Task: estimate the ML-r²SCAN+rVV10 with HSE06 band edges result for P42/mnm ZnF2(100) on F-43m SiC(111)B.
Answer: ΔE$_v$ (ZnF$_2$ relative to SiC) -3.9 eV

Task: estimate the ML-r2SCAN result for C4H12N2O8SeU (C2/m, monoclinic).
Answer: CBM effective mass 43 m0